Neural-network predictions for possibly hypothetical materials (not calculations)

Crystal; Theory; Remark; Schottky barrier to the conduction band [eV]
tetragonal Pd4Se (001) deposited on monoclinic In6S7 (001); ML-r2SCAN+rVV10 with HSE06 band edges; this method failed a lab check; 0.3
cubic LuPd (110) deposited on B1 MgO (100); ML-r2SCAN+rVV10 with HSE06 band edges; this method failed a lab check; 2.1
Fm-3m HfN(100) on Cmcm Gd3NbO7(100); ML-r2SCAN+rVV10 with HSE06 band edges; "this method failed a lab check; 4f levels left out"; 0.4
tetragonal FePt (100) deposited on trigonal ZrSe2 (0001); ML-r2SCAN+rVV10 with HSE06 band edges; this method failed a lab check; 0.1
P-3m1 PdTe2(0001) on P63/mmc AgAlO2(10-10); ML-r2SCAN+rVV10 with HSE06 band edges; this method failed a lab check; 1.2
antifluorite Rh2P (111) deposited on trigonal ThCu2P2 (10-11); ML-r2SCAN+rVV10 with HSE06 band edges; this method failed a lab check; 0.1
tetragonal CoSn2 (100) deposited on orthorhombic In4Se3 (010); ML-r2SCAN+rVV10 with HSE06 band edges; this method failed a lab check; 0.2
I4/mcm Ir3Si(001) on Pnma CaSnO3(010); ML-r2SCAN+rVV10 with HSE06 band edges; this method failed a lab check; 1.4